Machine-learning estimates, not calculations

When Fm-3m Pt(111) on I4/mcm CuAl2(101) is calculated with ML-predicted r2SCAN+rVV10, the work of separation is 4.34 J m-2.